Neural-network predictions for materials that may not exist:

We ran ML-r2SCAN on C$_{15}$H$_{11}$IO$_2$S (No. 14) and found that its static dielectric constant ε$_0$ is 4.22.
When CoBa$_3$O$_4$ (No. 15) is calculated with ML-r2SCAN+U, with HSE06's ε∞, the static dielectric constant ε$_0$ is 23.0.
We ran ML-r2SCAN on Bi$_5$PbO$_7$F$_3$ (No. 6) and found that its static dielectric constant ε$_0$ is 44.0.
We ran ML-r2SCAN on Hf$_3$Ce$_2$Li$_{10}$N$_{10}$ (No. 2) and found that its static dielectric constant ε$_0$ is 27.4.
We ran ML-r2SCAN and r2SCAN+rVV10 on AgCuSb2Te2S2 (Pmn21) and found that its static dielectric constant ε$_0$ is 46.8.
When FeO(SO4) (Pnma) is calculated with ML-r2SCAN+rVV10, with HSE06's ε∞, the static dielectric constant ε$_0$ is 11.7.
We ran ML-r2SCANh on Ta$_4$CaO$_{11}$ (No. 182) and found that its static dielectric constant ε$_0$ is 38.1.
We ran ML-r2SCANh on Cd2Si2AsP3 (C2) and found that its static dielectric constant ε$_0$ is 11.6.
When Si$_2$WSeO$_{10}$ (No. 15) is calculated with ML-r2SCAN, the static dielectric constant ε$_0$ is 8.3.
We ran ML-r2SCAN on Al$_2$SrS$_4$ (No. 82) and found that its static dielectric constant ε$_0$ is 9.7.
When Ca2Hf7O16 (R-3) is calculated with ML-r2SCAN0, the static dielectric constant ε$_0$ is 16.9.
We ran ML-r2SCAN+rVV10 and HSE06 on SrO$_2$F$_3$ (No. 2) and found that its static dielectric constant ε$_0$ is 7.3.